To the reader: each result here is what a machine-learned model estimates the named functional would give, not a calculation or measurement. Some random noise has been added.

Going by surrogate HSE06, the overall binding energy for the vacancy-dopant cluster Ga2S2V in diamond cubic Si (remark: all defects neutral) should be about 8.17 eV.
Q: What is the surrogate r2SCAN interfacial dopant segregation energy for an interface between a-Al$_{0.9}$Mg$_{0.1}$O$_{1.45}$ and SiGe(001) containing substitutional Zn (remark: an idealized interface; a learned potential made the glass)? A: 0.03 eV.
The value we adopt for the surrogate HSE06 binding energy (positive if they attract) (between neutral defects) of a defect pair of copper at an interstitial site and a molybdenum substitutional on strontium in tetragonal strontium titanium trioxide (I4/mcm) is 2.01 eV.
The attachment energy (one extra neutral interstitial joining a neutral cluster, positive if bound) for Cl at an interstitial site bound to a vacancy with two B on neighbouring lattice sites in diamond cubic Si (Fd-3m), according to surrogate HSE06, is 4.73 eV.
Entry for the Pd(111)/PtCoO$_2$(01-12) stack with a sheet density of 8.7e14 C atoms per cm² between the layers (remark: not checked against measurements): surrogate r2SCAN relaxed film-substrate work of separation = 1.8 J m⁻².
For reference, the surrogate HSE06 pair binding energy (positive = bound) for neutral defects for a tungsten–strontium defect pair (W_i–Sr_Ge) in zincblende SiGe (#216, long-range-ordered alloy) is 2.14 eV.
